| Crystal | Space group | Method | Hole mass [m_e] |
|---|---|---|---|
| BaZr$_{4}$O$_{9}$ | Pmmn | ML-DFT-r2SCAN | 5 |